Approximate values from a learned model for possibly hypothetical materials (not calculations)

[ML-DFT-r2SCAN] GaRu2B2 (space group Fddd): resistivity–mean free path product along the best axis = 15.8 ×10⁻¹⁶ Ω m²
[ML-DFT-r2SCAN] Zn₁₀Ni₂Ca (space group #69): resistivity–mean free path product along the best axis = 10.6 ×10⁻¹⁶ Ω m²
[ML-DFT-r2SCAN] Ir₃SnRaO₉ (space group #15): resistivity–mean free path product along the best axis = 63.2 ×10⁻¹⁶ Ω m²
[ML-DFT-r2SCAN] Ag2Au9Sb (space group P4/mmm): resistivity–mean free path product along the best axis = 13.0 ×10⁻¹⁶ Ω m²